Estimated by a model fitted to DFT

wurtzite AlN [P63mc], Nb on Al's site next to W on Al's site by ML-estimated HSE06 → association energy for Nb<sub>Al</sub>[+2] + W<sub>Al</sub>[+2] -> (Nb<sub>Al</sub>-W<sub>Al</sub>)[+4] (isolated defects minus complex) -1.74 eV
α-quartz silicon dioxide, N<sub>O</sub>-Be<sub>Si</sub> pair by surrogate HSE06 → association energy for Be<sub>Si</sub>[0] + N<sub>O</sub>[+1] -> (Be<sub>Si</sub>-N<sub>O</sub>)[+1] (isolated defects minus complex) 3.59 eV
4H-silicon carbide, N<sub>i</sub>-Cl<sub>Si</sub> pair by surrogate HSE06 → association energy for neutral pair from neutral constituents (isolated defects minus complex) 2.7 eV
anatase titania [I4<sub>1</sub>/amd, No. 141], Sn<sub>Ti</sub>-F<sub>O</sub> pair by surrogate HSE06 → association energy for neutral pair from neutral constituents (isolated defects minus complex) -0.03 eV
bixbyite indium(III) oxide [Ia-3, No. 206], Cu<sub>i</sub>-V<sub>In</sub> pair by estimated HSE06 → association energy for V<sub>In</sub>[-1] + Cu<sub>i</sub>[+1] -> (V<sub>In</sub>-Cu<sub>i</sub>)[0] (isolated defects minus complex) 3.36 eV
HfZrO<sub>4</sub> (HZO) [Pc, No. 7], Si<sub>Hf</sub>-C<sub>Hf</sub> pair, ordered alloy by ML-HSE06 → association energy for C<sub>Hf</sub>[+2] + Si<sub>Hf</sub>[+1] -> (C<sub>Hf</sub>-Si<sub>Hf</sub>)[+3] (isolated defects minus complex) 1.15 eV
wurtzite gallium(III) nitride, Co<sub>i</sub>-W<sub>Ga</sub> pair by surrogate HSE06 → association energy for n-type limit, E<sub>F</sub> = E<sub>c</sub> (isolated defects minus complex) 0.96 eV
HfSiO<sub>4</sub> (hafnium orthosilicate) [I4<sub>1</sub>/amd, No. 141], H<sub>i</sub>-Sn<sub>Si</sub> pair by ML-estimated HSE06 → association energy for Sn<sub>Si</sub>[0] + H<sub>i</sub>[+1] -> (Sn<sub>Si</sub>-H<sub>i</sub>)[+1] (isolated defects minus complex) 0.2 eV
diamond-cubic germanium, Cr<sub>i</sub>-P<sub>Ge</sub> pair by ML-HSE06 → association energy for P<sub>Ge</sub>[+1] + Cr<sub>i</sub>[0] -> (P<sub>Ge</sub>-Cr<sub>i</sub>)[+1] (isolated defects minus complex) 0.27 eV
CuAu-I ordered InGaAs<sub>2</sub>, Sr<sub>Ga</sub>-C<sub>In</sub> pair, ordered alloy by surrogate HSE06 → association energy for C<sub>In</sub>[+1] + Sr<sub>Ga</sub>[0] -> (C<sub>In</sub>-Sr<sub>Ga</sub>)[+1] (isolated defects minus complex) 0.92 eV
InGaZnO4 [P2/m], Li on Zn's site next to Y on In's site, an ordered alloy by ML-HSE06 → association energy for Li<sub>Zn</sub>[-1] + Y<sub>In</sub>[0] -> (Li<sub>Zn</sub>-Y<sub>In</sub>)[-1] (isolated defects minus complex) 0.05 eV
o-hafnia [Pca2<sub>1</sub>, No. 29], Fe<sub>i</sub>-Sr<sub>Hf</sub> pair by ML-estimated HSE06 → association energy for E<sub>F</sub> = E<sub>v</sub> + E<sub>g</sub>/2 (isolated defects minus complex) 0.74 eV
zinc-blende GaP [F-43m], vacancy of Ga next to interstitial Co by ML-estimated HSE06 → association energy for V<sub>Ga</sub>[0] + Co<sub>i</sub>[+1] -> (V<sub>Ga</sub>-Co<sub>i</sub>)[+1] (isolated defects minus complex) 0.87 eV
diamond cubic Si [Fd-3m], Sr on Si's site next to interstitial Li by ML-estimated HSE06 → association energy for n-type limit, E<sub>F</sub> = E<sub>c</sub> (isolated defects minus complex) 1.22 eV
alpha-stannous oxide, Si<sub>O</sub>-N<sub>O</sub> pair by ML-predicted HSE06 → association energy for n-type limit, E<sub>F</sub> = E<sub>c</sub> (isolated defects minus complex) 0.48 eV
β-Si3N4 [P63/m], interstitial Na next to interstitial O by ML-HSE06 → association energy for n-type limit, E<sub>F</sub> = E<sub>c</sub> (isolated defects minus complex) 0.19 eV
corundum (aluminum oxide), V<sub>Al</sub>-B<sub>Al</sub> pair by estimated HSE06 → association energy for B<sub>Al</sub>[0] + V<sub>Al</sub>[-2] -> (B<sub>Al</sub>-V<sub>Al</sub>)[-2] (isolated defects minus complex) 0.95 eV
zinc-blende InP [F-43m], S on P's site next to interstitial Cu by ML-HSE06 → association energy for neutral pair from neutral constituents (isolated defects minus complex) -0.28 eV
h-boron nitride, vanadium in an interstitial position complexed with a B vacancy by ML-HSE06 → association energy for V<sub>B</sub>[-1] + vanadium<sub>i</sub>[+2] -> (V<sub>B</sub>-vanadium<sub>i</sub>)[+1] (isolated defects minus complex) 5.82 eV
ceria (CeO2) [Fm-3m], Ga on O's site next to Mn on Ce's site by ML-HSE06 → association energy for Ga<sub>O</sub>[+5] + Mn<sub>Ce</sub>[-1] -> (Ga<sub>O</sub>-Mn<sub>Ce</sub>)[+4] (isolated defects minus complex) 2.29 eV
zinc-blende SiGe [F-43m], B on Ge's site next to Sb on Ge's site, an ordered alloy by ML-HSE06 → association energy for B<sub>Ge</sub>[-1] + Sb<sub>Ge</sub>[+1] -> (B<sub>Ge</sub>-Sb<sub>Ge</sub>)[0] (isolated defects minus complex) 0.32 eV
MgO [Fm-3m], Sn on Mg's site next to Ti on Mg's site by ML-predicted HSE06 → association energy for Sn<sub>Mg</sub>[+1] + Ti<sub>Mg</sub>[+1] -> (Sn<sub>Mg</sub>-Ti<sub>Mg</sub>)[+2] (isolated defects minus complex) -0.01 eV
rutile stannic oxide [P4<sub>2</sub>/mnm, No. 136], N<sub>O</sub>-Be<sub>Sn</sub> pair by ML-predicted HSE06 → association energy for E<sub>F</sub> = E<sub>v</sub> + E<sub>g</sub>/2 (isolated defects minus complex) 2.15 eV
zincblende cadmium telluride, Br<sub>Te</sub>-Br<sub>Te</sub> pair by surrogate HSE06 → association energy for neutral pair from neutral constituents (isolated defects minus complex) -0.04 eV